SrHfO3/LaAl0.75Sc0.25O3 on PrScO3(001) by an ML model of a dielectric-dependent hybrid + SOC (remark: this method failed a lab check) => conduction band lineup (second layer measured from the first layer) -0.03 eV